formula  symmetry  functional  predicted smallest valence-to-conduction band separation at the same k-point [eV]
Ga4SnTe7  #7  ML-DFT-HSE06  1.76
Gd2Mo3O12  Ia-3d  ML-DFT-HSE06  5.29
BaPbS3  P-1  ML-r2SCAN+rVV10  1.26
TiGeVO6  P42nm  ML-r2SCAN+U  1.60